Neural-network predictions for possibly hypothetical materials

We ran ML-r2SCAN+rVV10 on monoclinic Zn11In6Hg2Te22 (Cc, no. 9) and found that its K_0 is 40.7 GPa.
We ran ML-r2SCAN on orthorhombic Zr5Tl2Cd5Hg3 (Pnma, no. 62) and found that its K_0 is 87 GPa.
We ran ML-r2SCAN on SmScAl (I4/mmm) and found that its K_0 is 59 GPa.
When cubic LaPt2Ta (Fm-3m, no. 225) is calculated with ML-r2SCAN, the K_0 is 139 GPa.
When hexagonal Y3Zn2Cu3Ag (P6_3/mmc, no. 194) is calculated with ML-r2SCAN, the K_0 is 83 GPa.
When NaLiBaGaAlS2N2 (P2/m) is calculated with ML-r2SCAN, the K_0 is 70 GPa.
When triclinic GaF3 (gallium fluoride) (P-1, no. 2) is calculated with ML-r2SCAN, the K_0 is 35.1 GPa.
We ran ML-r2SCAN+rVV10 on cubic PtGaTe (P2_13, no. 198) and found that its K_0 is 114 GPa.
We ran ML-r2SCAN on Ga15FeCu3SnIr6 (Pmm2) and found that its K_0 is 141 GPa.
When cubic Pd16Ga9 (Fm-3m, no. 225) is calculated with ML-PBEsol, the K_0 is 172 GPa.
When monoclinic GaAsO3 (P2_1, no. 4) is calculated with ML-r2SCAN+D4, the K_0 is 29.3 GPa.
When trigonal CaMgCdCl6 (P-31c, no. 163) is calculated with ML-r2SCAN+D4, the K_0 is 32.5 GPa.
We ran ML-r2SCAN on tetragonal Ta2Au2Re (I4/mmm, no. 139) and found that its K_0 is 228 GPa.
We ran ML-r2SCAN on orthorhombic ordered Cs2AgSb0.5P0.5 (Amm2, no. 38) and found that its K_0 is 16.4 GPa.
We ran ML-r2SCAN on Hf4ZrCoSb2 (C2) and found that its K_0 is 124 GPa.
When tetragonal Sc5N4H (I4/m, no. 87) is calculated with ML-r2SCAN, the K_0 is 175 GPa.
We ran ML-r2SCAN on rhombohedral CuAl3Se (R-3m, no. 166) and found that its K_0 is 37.6 GPa.
We ran ML-r2SCAN on tetragonal Y2Cu3AuGa4 (P-4m2, no. 115) and found that its K_0 is 107 GPa.
We ran ML-r2SCAN on orthorhombic Sc5Ni4Ir6 (Immm, no. 71) and found that its K_0 is 195 GPa.
When hexagonal Ti3Ir2Au3 (P-62m, no. 189) is calculated with ML-r2SCAN, the K_0 is 190 GPa.
We ran ML-r2SCAN on Co3Al (P4/mmm) and found that its K_0 is 185 GPa.
When tetragonal Ca4Y7ScSn7Ge (P4/mbm, no. 127) is calculated with ML-r2SCAN, the K_0 is 57 GPa.
When La3TaZn4 (R-3m) is calculated with ML-r2SCAN, the K_0 is 63 GPa.
We ran ML-r2SCAN+rVV10 on orthorhombic LaCoO3 (lanthanum cobaltite) (Pnma, no. 62) and found that its K_0 is 191 GPa.